amorphous Ca0.8Ge0.2O1.2 on SiGe3 by ML-r²SCAN with hybrid band edges (remark: a learned potential made the glass; this method failed a lab check) → electron barrier 1.75 eV
amorphous Ti0.6Nb0.4O2.2 on Ge by ML-r²SCAN with hybrid band edges (remark: a learned potential made the glass; this method failed a lab check) → electron barrier 1.09 eV